Rough figures, taken from calculations and perturbed at random.

Approximate DFT-r2SCAN | Bi in place of P at the interface of In0.5Al0.5P on In0.5Ga0.5P(001) (1.55×10¹⁴ per cm²) | segregation energy from bulk In₀.₅Al₀.₅P | -0.2 eV
Here the segregation energy from bulk Si₀.₇₅Ge₀.₂₅ for substitutional Ga on Ge or Si sites at the Si₀.₇₅Ge₀.₂₅/Si(001) interface (1.69 x 10^14 cm^-2) (remark: the alloy is an ordered stand-in) is given by approximate DFT-HSE06 as 0.05 eV.
For InAs on GaSb(001) with Cl incorporated interstitially at the interface (1.33 x 10^14 cm^-2), the segregation energy from bulk InAs at the approximate DFT-r2SCAN level of theory is about -0.2 eV.
The table lists the approximate DFT-HSE06 segregation energy from bulk GaAs for substitutional Te on the As site at the AlAs/GaAs(001) interface (1.56 x 10^14 cm^-2) as 0.02 eV.
For the Si-on-Ga or Si-on-In substitutional defect at the interface of In₀.₅Ga₀.₅P on (001) GaAs (1.56 x 10^14 cm^-2), approximate DFT-HSE06 gives the segregation energy from bulk In₀.₅Ga₀.₅P as 0.09 eV.
Note on the Mg-on-Al or Mg-on-Ga substitutional defect at the interface of AlAs on (001) GaAs (1.56 x 10^14 cm^-2): segregation energy from bulk AlAs with approximate DFT-r2SCAN is about -0.1 eV.
For reference, the approximate DFT-HSE06 segregation energy from bulk Si₀.₅Ge₀.₅ for Ga in place of Ge or Si at the interface of Si0.5Ge0.5 on Si(001) (1.69×10¹⁴ per cm²) (remark: the alloy is an ordered stand-in) is 0.08 eV.
The predicted segregation energy from bulk In₀.₅Ga₀.₅P for the Te-on-As or Te-on-P substitutional defect at the interface of In₀.₅Ga₀.₅P on (001) GaAs (1.56 x 10^14 cm^-2), using approximate DFT-HSE06, is about 0.0 eV.
When Ge in place of Ga or In at the interface of In0.25Ga0.75As on GaAs(001) (1.56×10¹⁴ per cm²) is treated with approximate DFT-HSE06, the segregation energy from bulk GaAs is -0.07 eV.
With exchange and correlation described by approximate DFT-r2SCAN, the segregation energy from bulk Si₀.₅Ge₀.₅ for substitutional Be on Ge or Si sites at the Si₀.₅Ge₀.₅/Si(111) interface (1.95 x 10^14 cm^-2) (remark: the alloy is an ordered stand-in) is 0.11 eV.
